Values estimated by a neural network for known or invented materials:

Compound & Space group & Method & Result \\
\hline
Ag$_{8}$Br$_{21}$I$_{3}$K$_{16}$ & Pnma & ML-DFT-HSE06 & predicted band-gap energy 3.6 eV \\
Rb4VWBr9Cl3 & P-1 & ML-r2SCAN+U+rVV10 & effective mass of electrons 4 m0 \\